1. SnTaSe2 in P63/mmc: ML-r²SCAN predicted SOC-corrected band gap 0.00 eV
2. NiPr2Ge3 in P6/mmm: ML-r²SCAN C13 50 GPa